# A fitted model's guesses (not first-principles results)

crystal & space group & method & estimated energy gap including spin-orbit interaction [eV] \\
\hline
LiLa7Mn23Al15 intermetallic & P63/mmc & ML-r2SCAN & 0.00 \\
BaAg4Ge3BiTe & P-4m2 & ML-r²SCAN+rVV10 & 0.00 \\
FrRbOsO4 (francium rubidium osmium oxide) & I-4 & ML-r²SCAN+rVV10 & 1.39 \\
CsTl2BaCl5 (cesium thallium barium chloride) & Immm & ML-r²SCAN+rVV10 & 3.55 \\